Surrogate-model predictions

compound  theory  remark  result
rhombohedral PtCoO2(01-12)/rhombohedral RbLuSe2(0001)  ML-r2SCAN+rVV10  this method failed a lab check: work of separation  work of separation per unit area 0.47 J m-2
cubic MgAl2O4(100)/cubic PtP2(100)  ML-r2SCAN+rVV10  -  work of separation per unit area 1.45 J m-2
hexagonal Sr(10-10)/cubic PdAs2(111)  ML-r2SCAN+rVV10  -  work of separation per unit area 2.61 J m-2
cubic ZnTe(100)/cubic TaRuSb(110)  ML-r2SCAN+rVV10  -  work of separation per unit area 1.26 J m-2
cubic Cu(100)/tetragonal Zr3Ge(100)  ML-r2SCAN+rVV10  -  work of separation per unit area 3.4 J m-2
I4/mcm Mo5Si3(101) on Pm-3m YbHg(110)  ML-r2SCAN+rVV10  -  work of separation per unit area 2.69 J m-2
cubic Pt(111)/tetragonal Cu2CdGeTe4(110)  ML-r2SCAN+rVV10  this method failed a lab check: work of separation  work of separation per unit area 2 J m-2
Tl(0001)/MoB(110) (α-MoB type)  ML-r2SCAN+rVV10  this method has passed no lab check, and failed one on pairs that react  interface separation energy 1.58 J m-2
orthorhombic Cu2SnTe3(121)/cubic ThSe(100)  ML-r2SCAN+rVV10  -  work of separation per unit area 1.13 J m-2
cubic Ca(110)/tetragonal InGaP2(112) [zincblende (110)]  ML-r2SCAN+rVV10  this method failed a lab check: work of separation  work of separation per unit area 2.26 J m-2
I4/mmm SrO2(001) on R-3m BaNiF6(11-20)  ML-r2SCAN+rVV10  -  work of separation per unit area 0.67 J m-2
P63/mmc VP(10-10) on I-42d AgGaTe2(103)  ML-r2SCAN+rVV10  this method failed a lab check: work of separation  work of separation per unit area 0.91 J m-2
Os(0001)/NaTaO3(010) (orthorhombic perovskite type)  ML-r2SCAN+rVV10  this method failed a lab check: a work of adhesion's change between two substrates  interface separation energy 0.95 J m-2
Cu(001) on LiNbO3(11−20) (lithium niobate structure)  ML-r2SCAN+rVV10  this method failed a lab check: a work of adhesion's change between two substrates  interface separation energy 0.91 J m-2
hexagonal NiSb(10-10)/orthorhombic NiB(111)  ML-r2SCAN+rVV10  -  work of separation per unit area 1.32 J m-2
cubic K(100)/hexagonal ZnO(10-10)  ML-r2SCAN+rVV10  this method failed a lab check: work of separation  work of separation per unit area 0.86 J m-2